Machine-learning estimates, not calculations

| formula | theory | work of separation [J/m²] |
|---|---|---|
| Fm-3m CaS(100) on Pnma SrHfO3(010) | ML-r²SCAN+rVV10 | 1.8 |
| rock-salt PaAs(100)/orthorhombic CaAg(001) stack | ML-r²SCAN+rVV10 | 1.4 |
| cubic SrZrO3(100)/cubic CdS(100) stack | ML-r²SCAN+rVV10 | 1.2 |
| B2 VTc(110)/hexagonal YGa2(0001) stack | ML-r²SCAN+rVV10 | 3.4 |